A fitted model's guesses for real and hypothetical materials.

Q: What does ML-r2SCAN+U give for rhombohedral Ge1 O3 Pb1(01$\bar{1}$2) (R$\bar{3}$, no. 148) (from the bulk band edges)?
A: The IP is 6.0 eV.